Estimates from a network trained on simulations.

ML-r2SCANh run on Hf6AgSn6P6O38 in P-1 (remark: without LO-TO splitting) finished: highest zone-center phonon frequency = 1118 cm-1
ML-DFT-r2SCAN run on rhombohedral LuNdS₁₂Tl₆ in R3c (remark: without LO-TO splitting) finished: highest zone-center phonon frequency = 345 cm-1
ML-r2SCAN+rVV10 run on K2RbTa3SeBr12O2 in P-1 (remark: without LO-TO splitting) finished: highest zone-center phonon frequency = 806 cm-1
ML-r2SCAN+U run on trigonal B₂Cu₄O₂₅S₆ in P-3 (remark: without LO-TO splitting) finished: highest zone-center phonon frequency = 1390 cm-1